- CsRh2P2 (No. 139): ML-r2SCAN formation enthalpy -0.86 eV per atom
- KPrTe4 (No. 36): ML-r2SCAN+rVV10 formation enthalpy -1.12 eV per atom
- MnCoSb2 (No. 164): ML-r2SCAN formation enthalpy -0.15 eV per atom
- SrCr2S4 (No. 11): ML-r2SCAN formation enthalpy -1.47 eV per atom
- Y3CoN4 (R-3m): ML-r2SCAN formation enthalpy -1.34 eV per atom
- Mg3Zr5Ge4Ir2 (No. 5): ML-r2SCAN formation enthalpy -0.75 eV per atom
- MgIn4P4Te (No. 156): ML-r2SCAN+rVV10 formation enthalpy -0.46 eV per atom
- H12C15BrO3 (No. 99): ML-r2SCAN+rVV10 formation enthalpy -0.14 eV per atom